Ca3Ag3Cl8F in P1 | ML-DFT (r2SCAN) | electronic polarisability 35.4 Å³ per formula unit
CdAg2F4 in C2/m | ML-r2SCAN with spin–orbit coupling | valence spin splitting coefficient α 0.0000 eV Å
K$_{3}$Na$_{3}$Ga$_{2}$Te$_{3}$S$_{3}$ in P1 | ML-DFT (r2SCAN) | zero point energy 26.6 meV/atom
amorphous Fe58B23Zr19 oxide | ML-r2SCAN+rVV10 (remark: a learned potential made the glass) | mean bond length 1.950 Å
Na$_{2}$Ca$_{2}$Si$_{2}$O$_{7}$ in Ama2 | ML-DFT (r2SCAN) | largest shear thickness coupling k2 2.1 %
Ba$_{4}$Mn$_{3}$FeS$_{2}$O$_{14}$ in Cc | ML-r2SCAN shifted to the HSE06 gap | onset of direct absorption at 10 per μm 3.75 eV
MgY$_{2}$S$_{3}$ in P-3m1 | ML-DFT (r2SCAN) | mean interband ε2 from 800 to 2500 nm 15.1
Ca$_{2}$ZnSe$_{3}$ in Pmma | ML-DFT (r2SCAN) | hole polaron mass 1.04 m_e
Ta$_{10}$TePt$_{3}$S$_{5}$ in P4mm | ML-r2SCAN+rVV10 | lowest plasmon 21.3 eV
ThIr$_{2}$H$_{2}$ in P6/mmm | ML-DFT (r2SCAN) | unscreened plasma energy of free electrons 4.85 eV
Al4CdSn2P6S7 in R3 | ML-DFT (r2SCAN) | estimated least direct gap 1.87 eV
BaYZr$_{3}$AgSe$_{2}$S$_{7}$ in Cmcm | ML-r2SCAN+rVV10 shifted to the HSE06 gap | birefringence at long wavelengths 0.100
AuPtSbSe$_{3}$ in P2$_{1}$2$_{1}$2$_{1}$ | ML-DFT (r2SCAN) | hole mass (along c) 0.73 m_e
Ti$_{5}$NbIn$_{2}$ in I4/mmm | ML-DFT (r2SCAN) | net moment 0.001 μB/atom
Se$_{20}$H$_{20}$Cl$_{2}$N$_{2}$Pd$_{4}$ in P-1 | ML-r2SCAN+rVV10 shifted to the HSE06 gap | refractive index at long wavelengths 2.58
Nb$_{2}$PtSi in Amm2 | ML-DFT (r2SCAN) | Young's modulus 228 GPa